Values estimated by a neural network for materials that may not exist (not calculations):

crystal & symmetry & case & method & remark & result \\
\hline
Si$_{0.49}$Ca$_{0.44}$P$_{0.07}$O$_{1.59}$ glass & - & - & ML-r²SCAN+rVV10 & a learned potential made the glass & formation energy per atom -3.15 eV/atom \\
β-Al$_{1.25}$In$_{0.5}$Ga$_{0.25}$O$_3$/β-Ga$_2$O$_3$ heterojunction, coherently strained to (001)-oriented β-In$_{0.5}$Ga$_{1.5}$O$_3$ & - & - & an ML model of a dielectric-dependent hybrid + spin-orbit coupling & this method failed a lab check & VBO (β-Al$_{1.25}$In$_{0.5}$Ga$_{0.25}$O$_3$ relative to β-Ga$_2$O$_3$) -0.23 eV \\
Al15 Mn5 Ti1 Y1 & Imm2, #44 & - & ML-r²SCAN & - & plasma energy ħω_p 2.04 eV \\
Ga1 Ge1 Na1 S4 & I-4, #82 & - & ML-r²SCAN+rVV10 & - & effective hole mass 1.80 m_e \\
C2 Cs1 O6 Sm1 & C2/c, #15 & chlorine substitutional on oxygen (Cl$_{\mathrm{O}}$) & ML-r²SCAN with HSE06 band edges & further charges may be stable; 4f levels left out & acceptor ionization energy (0/1-) 3.66 eV \\
Ge(110) with a HfW$_2$ overlayer & - & - & ML-r²SCAN & - & γ$_{int}$ 0.49 J/m^2 \\
amorphous Ge22Si16As22Te27Se13 & - & - & an ML model of a learned potential & - & mass per unit volume 4.55 g cm⁻³ \\
Au2 Ga1 Y1 & Cmcm, #63 & - & ML-r²SCAN & - & K$_0$ 108 GPa \\
Cu4 Rh1 Zn5 & P4/mmm, #123 & - & ML-r²SCAN & - & rigidity modulus 50 GPa \\
Li2 O2 Pd1 & Immm, #71 & hydrogen interstitial (H$_{\mathrm{i}}$) & ML-DD-RSH-CAM & further charges may be stable & acceptor ionization energy (0/1-) 3.50 eV \\
O4 Ti1 Zr1 & I4$_1$/a, #88 & titanium self-interstitial (Ti$_{\mathrm{i}}$), at the allowed chemical potentials that minimize its formation energy & ML-r²SCAN with HSE06 band edges & further charges may be stable & energy of defect formation with the Fermi level at the gap centre -1.34 eV \\
Se$_{0.4}$Te$_{0.24}$As$_{0.22}$Sn$_{0.14}$ glass & - & - & an ML model of a learned potential & - & mass per unit volume 4.92 g cm⁻³ \\